Machine-learning estimates, not calculations

formula & theory & remark & ideal work of separation [J m⁻²] \\
\hline
tetragonal Ta$_3$B$_2$(111)/tetragonal RuO$_2$(101) & ML-predicted r2SCAN+rVV10 & - & 4.77 \\
cubic Al(100)/tetragonal BiOF(001) & ML-predicted r2SCAN+rVV10 & this method failed a lab check: work of separation & 0.63 \\
cubic PrHg(100)/tetragonal Cr$_5$B$_3$(001) & ML-predicted r2SCAN+rVV10 & - & 4 \\
Pm-3m VRh3(111) on P63/mmc Ti2GaN(0001) & ML-predicted r2SCAN+rVV10 & - & 5.54 \\
cubic GaN(110)/cubic KCl(100) & ML-predicted r2SCAN+rVV10 & - & 0.38 \\
rhombohedral PtCoO$_2$(0001)/orthorhombic Ir$_3$Si$_4$(100) & ML-predicted r2SCAN+rVV10 & - & 5.66 \\
hexagonal NbB$_2$(10$\bar{1}$1)/cubic NiSi$_2$(110) & ML-predicted r2SCAN+rVV10 & - & 2.49 \\
cubic Ag$_2$O(100)/trigonal La$_2$O$_3$(0001) & ML-predicted r2SCAN+rVV10 & - & 1.02 \\
cubic Ge(100)/tetragonal ThOS(001) & ML-predicted r2SCAN+rVV10 & - & 0.95 \\
cubic NdMg$_2$(111)/cubic HoTe(100) & ML-predicted r2SCAN+rVV10 & - & 1.32 \\
cubic CuAu$_3$(100)/cubic HfN(100) & ML-predicted r2SCAN+rVV10 & - & 2.52 \\
tetragonal MgH$_2$(110)/tetragonal CdZnTe$_2$(100) [zincblende (110)] & ML-predicted r2SCAN+rVV10 & - & 0.69 \\
cubic LaMg$_3$(111)/orthorhombic GeSe(100) & ML-predicted r2SCAN+rVV10 & this method failed a lab check: work of separation & 1.65 \\
La(111) in contact with TiSi(110) & ML-predicted r2SCAN+rVV10 & this method has passed no lab check, and failed one on pairs that react & 2.38 \\
P-3m1 HfS2(0001) on P212121 BaGeO3(001) & ML-predicted r2SCAN+rVV10 & - & 0.29 \\
hexagonal VB$_2$(10$\bar{1}$1)/tetragonal Ta$_2$Ni(101) & ML-predicted r2SCAN+rVV10 & - & 4.6 \\